All values below are estimates from a machine-learned model of what the named method would give, not calculations or measurements. Some random noise has been added.

The estimated r2SCAN functional places the segregation energy (negative when the best interface site is more stable than a site inside the semiconductor) for a single C interstitial at the interface that Si(111) forms with Ir2Si (remark: an idealized interface) at -1.6 eV.
Note that the estimated HSE06 pair binding energy for Ge at a site normally held by Al and S occupying one O site side by side in α-Al2O3 (remark: all defects neutral) is 0.02 eV.
The estimated HSE06 result for the trap binding energy (last interstitial only, all species neutral, positive if trapped) of the W_i defect held at a vacant site bordered by two Te in substitutional positions in silicon is about 2.2 eV.
Density functional theory with estimated HSE06 puts the neutral binding energy (referenced to the two isolated neutral defects, positive if pairing is favoured) for substitutional Cd on the Ge site and an extra Cr atom between lattice sites side by side in SiGe at 1.73 eV.
As for the Li interstitial with substitutional Ga on the Si site as its nearest neighbour in SiGe (remark: all defects neutral), the binding energy with estimated HSE06 comes out at about 1.3 eV.
Within the estimated r2SCAN approximation, the dopant segregation energy (best interface site relative to the semiconductor interior, negative if the interface is preferred) for Te on a host lattice site placed at the LaGe-on-Si(110) interface (remark: an idealized interface) takes the value -2.6 eV.
For the Au(111)/Ti-ended tetragonal perovskite-type PbTiO3(100) interface with 4.6e14 Mg atoms per square centimetre (remark: this method failed a lab check: a work of adhesion's change between two substrates), we find the estimated r2SCAN+rVV10 film-substrate work of separation (including relaxation, with the impurity remaining on the surface where it is more stable) to be 2.2 J/m².
If estimated HSE06 is used for Sb substituting for S next to Be on the Mo sublattice in monolayer MoS2, the resulting neutral-state binding energy is about 1.2 eV.
Based on estimated r2SCAN, the dopant segregation energy (positive if the dopant prefers the semiconductor interior to every interface site) for the V3B2/Si(001) heterointerface hosting a single Cu interstitial (remark: an idealized interface) is estimated at -1.2 eV.
Density functional theory with estimated HSE06 puts the defect binding energy (pair and separate parts all uncharged, positive means bound) for the P_Ca substitutional defect as a nearest neighbour of a single Mn atom replacing Ca in CaF2 (Fm-3m) at 1.4 eV.
Note that the estimated HSE06 pair binding energy (neutral charge states, negative if unbound) for the 1NN complex of substitutional Bi on the O site with Bi substituting for O in SrTiO3 is about 1.7 eV.
The value we adopt for the estimated r2SCAN interface segregation energy (referenced to the dopant inside the semiconductor, negative if the best interface site attracts it) of Os on Si(110) with H at an interstitial site at the interface (remark: an idealized interface) is -0.83 eV.
